orthorhombic AlSiAsIr (Pnma) | ML-DFT (r2SCAN) | vibrational free energy (100 K): 40.3 meV/atom
orthorhombic YZn2 (Imma) | ML-DFT (r2SCAN) | vibrational free energy (100 K): 19.0 meV/atom
tetragonal BiNi3S4 (I-42m) | ML-DFT (r2SCAN) | vibrational free energy (100 K): 33.9 meV/atom
VNiGe (Pnma) | ML-DFT (r2SCAN) | vibrational free energy (100 K): 36.7 meV/atom
monoclinic Rb2Hf6O13 (C2/m) | ML-DFT (r2SCAN) | vibrational free energy (100 K): 59.8 meV/atom
orthorhombic Li2Lu3AgCl12 (P2221) | ML-r2SCAN+rVV10 | vibrational free energy (100 K): 24.0 meV/atom
tetragonal CaHg3Pb2O8 (P42/m) | ML-DFT (r2SCAN) | vibrational free energy (100 K): 45.5 meV/atom
Li2MoO3(TeO3) (Pmmm) | ML-DFT (r2SCAN) | vibrational free energy (100 K): 68.3 meV/atom